β-Al0.75In0.5Ga0.75O3/β-In0.25Ga1.75O3 heterojunction, (010) orientation, at the in-plane lattice constant of β-Al0.25Ga1.75O3 | an ML model of a dielectric-dependent hybrid+SOC (remark: this method failed a lab check) | conduction band offset (β-In0.25Ga1.75O3 relative to β-Al0.75In0.5Ga0.75O3): -0.18 eV
NaTa0.25Sb0.75O3/CaHf0.25Sn0.75O3 heterojunction, (001) orientation, at the in-plane lattice constant of CaTiO3 | an ML model of a dielectric-dependent hybrid+SOC (remark: this method failed a lab check) | conduction band offset (CaHf0.25Sn0.75O3 relative to NaTa0.25Sb0.75O3): 1.43 eV
β-Al0.5In0.5GaO3/β-Al0.5Ga1.5O3 heterojunction, (001) orientation, at the in-plane lattice constant of β-Ga2O3 | an ML model of a dielectric-dependent hybrid+SOC (remark: this method failed a lab check) | conduction band offset (β-Al0.5Ga1.5O3 relative to β-Al0.5In0.5GaO3): 0.41 eV
KTa0.75Nb0.25O3/PbSn0.25Ti0.75O3 heterojunction, (001) orientation, at the in-plane lattice constant of LaGaO3 | an ML model of a dielectric-dependent hybrid+SOC (remark: this method failed a lab check) | conduction band offset (PbSn0.25Ti0.75O3 relative to KTa0.75Nb0.25O3): 0.13 eV
LaGaO3/Ba0.5Sr0.5Hf0.25Sn0.75O3 heterojunction, (001) orientation, at the in-plane lattice constant of LSAT | an ML model of a dielectric-dependent hybrid+SOC (remark: this method failed a lab check) | conduction band offset (Ba0.5Sr0.5Hf0.25Sn0.75O3 relative to LaGaO3): -0.91 eV
β-Al0.25In0.25Ga1.5O3/β-Al0.75Ga1.25O3 on β-In0.25Ga1.75O3(001) | an ML model of a dielectric-dependent hybrid+SOC (remark: this method failed a lab check) | conduction band offset (β-Al0.75Ga1.25O3 relative to β-Al0.25In0.25Ga1.5O3): 0.55 eV
β-Al0.5Ga1.5O3/β-Al1.25Ga0.75O3 heterojunction, (−201) orientation, at the in-plane lattice constant of β-Al1.5Ga0.5O3 | an ML model of a dielectric-dependent hybrid+SOC (remark: this method failed a lab check) | conduction band offset (β-Al1.25Ga0.75O3 relative to β-Al0.5Ga1.5O3): 0.76 eV
β-Al0.75In0.25GaO3/β-Al1.5In0.5O3 on β-Al0.75In0.25GaO3(010) | an ML model of a dielectric-dependent hybrid+SOC (remark: this method failed a lab check) | conduction band offset (β-Al1.5In0.5O3 relative to β-Al0.75In0.25GaO3): 0.29 eV
β-Al0.5Ga1.5O3/β-Al0.25In0.25Ga1.5O3 heterojunction, (−201) orientation, at the in-plane lattice constant of β-Al0.25Ga1.75O3 | an ML model of a dielectric-dependent hybrid+SOC (remark: this method failed a lab check) | conduction band offset (β-Al0.25In0.25Ga1.5O3 relative to β-Al0.5Ga1.5O3): -0.26 eV
KTa0.5Nb0.5O3/PbTiO3 heterojunction, (001) orientation, at the in-plane lattice constant of PbSnO3 | an ML model of a dielectric-dependent hybrid+SOC (remark: this method failed a lab check) | conduction band offset (PbTiO3 relative to KTa0.5Nb0.5O3): 0.08 eV
PbSnO3/Na0.5Ag0.5SbO3 heterojunction, (001) orientation, at the in-plane lattice constant of Na0.5Ag0.5SbO3 | an ML model of a dielectric-dependent hybrid+SOC (remark: this method failed a lab check) | conduction band offset (Na0.5Ag0.5SbO3 relative to PbSnO3): -1.68 eV
LaAl0.75Sc0.25O3/KTaO3 heterojunction, (001) orientation, at the in-plane lattice constant of KTaO3 | an ML model of a dielectric-dependent hybrid+SOC (remark: this method failed a lab check) | conduction band offset (KTaO3 relative to LaAl0.75Sc0.25O3): -2.29 eV
YAl0.25Lu0.75O3/CaHfO3 on SrTiO3(001) | an ML model of a dielectric-dependent hybrid+SOC (remark: this method failed a lab check) | conduction band offset (CaHfO3 relative to YAl0.25Lu0.75O3): -0.50 eV
Y0.5Bi0.5ScO3/Sr0.5Ca0.5SnO3 heterojunction, (001) orientation, at the in-plane lattice constant of Sr0.5Pb0.5Sn0.5Ti0.5O3 | an ML model of a dielectric-dependent hybrid+SOC (remark: this method failed a lab check) | conduction band offset (Sr0.5Ca0.5SnO3 relative to Y0.5Bi0.5ScO3): -1.24 eV
PbTiO3/CaZrO3 heterojunction, (001) orientation, at the in-plane lattice constant of KTaO3 | an ML model of a dielectric-dependent hybrid+SOC (remark: this method failed a lab check) | conduction band offset (CaZrO3 relative to PbTiO3): 2.30 eV
KTaO3/Ba0.5Pb0.5SnO3 heterojunction, (001) orientation, at the in-plane lattice constant of K0.5Na0.5TaO3 | an ML model of a dielectric-dependent hybrid+SOC (remark: this method failed a lab check) | conduction band offset (Ba0.5Pb0.5SnO3 relative to KTaO3): -0.26 eV